Machine-learning estimates, not calculations

Crystal; Space group; Case; Functional; Remark; Result
α-Al2O3; R-3c; complex of C replacing an O atom and Sc in place of one Al atom; estimated HSE06; shallow levels aren't counted; ε(+6/+4) above the valence band maximum 1.01 eV
c-In2O3; -; Li on In's site next to Se on O's site; surrogate HSE06; shallow levels aren't counted; location of ε(+5/+4) above the valence band edge 0.78 eV